Values estimated by a neural network for possibly hypothetical materials.

Formula; Functional; Remark; Work of separation (WoS) [J m⁻²]
antimony(0001) coating on strontium molybdate (112); ML-r2SCAN+rVV10; this method failed a lab check; 0.33